Estimates, from a fitted model

# ML-estimated band-gap energy [electron-volts]; ML-estimated thermal conductivity [W/mK]; ML-estimated point of fusion [K]; ML-estimated heat of formation [eV/atom]; ML-estimated Young's modulus [GPa]
Rb2HfI6 is 2.58 0.50 990 -1.41 15.9
Al0.015Cr0.005Ga0.02Sn0.99Te is 0.26 1.9 930 -0.29 55
Sn0.1Ge0.9Te is 0.62 1.2 820 -0.22 49.3
Lu0.6Pr0.4VO4 is 3.45 5.9 2000 -3.13 129
Nd2TiZnO6 is 3.43 2.5 2000 -3.28 192
Bi2Te0.54Se2.46 is 0.28 1.0 960 -0.27 50
BaMgS2 is 3.83 1.8 1800 -2.05 71
Rb4NaAlS4 is 3.41 0.62 1100 -1.44 24.6